Estimates, from a fitted model

Columns: ML-estimated band gap [electron volts]; ML-estimated total thermal conductivity [W/(m K)]; ML-estimated volume per atom [Å³ per atom]; ML-estimated bulk modulus [gigapascals]
Y1.99Nd0.01O2S (P-3m1) | 4.73 9 16.38 121
TlCl₀.₈₅Br₀.₁₅ | 3.10 0.42 29.9 22.6
Pb0.98Sn0.02I2 | 2.46 0.60 41.9 15.1
Cu₁.₉Ni₀.₁O | 2.39 3.9 12.68 115
Na₃AsSe₄ | 2.06 0.9 25.3 22.9
Cd₄SnS₆ | 2.16 1.5 23.0 51
La2Mn4O11 | 1.67 3.5 11.84 139
InAs0.04Sb0.96 (F-43m) | 0.17 7.8 33.9 47.1
SrHg₀.₇₅Ba₀.₂₅O₂ | 2.94 1.4 18.48 68
Mn0.92Hg0.08Te | 1.37 1.5 26.5 36.5
Al₂Se₄TlAg | 2.11 0.47 25.7 37.6
CsTi₂(IO₃)₃ | 2.76 1.0 16.73 43.7
Sr₂TeO₅ (Pna2₁, No. 33) | 4.04 1.7 14.05 107
NaFeH₈N₂F₆ | 4.12 1.7 8.82 35.2
NaCa4(LaN2)3 | 2.12 2.0 17.88 83
Ga0.58Sb1.42Te3 | 0.39 0.67 30.9 35.0
Fe₂BAs₃O₁₂ (P6₃/m, No. 176) | 3.07 4.8 12.21 66
AlGaTe₃ | 1.34 1.4 31.3 30.2
O₁₆Pb₃Sc₃Si₃Ta | 4.04 1.4 13.27 102
Ca2MoO5 | 3.64 2.9 14.37 71
Na₅.₈Cu₀.₂ZnSe₄ | 2.68 1.5 24.4 30.0
Sr₃PrRu₂O₉ | 0.79 1.7 13.70 131
Sn₀.₈In₀.₂S | 1.25 0.8 24.3 35.8
RbTbBeTe₃ (Cmcm, No. 63) | 1.89 1.1 32.5 23.3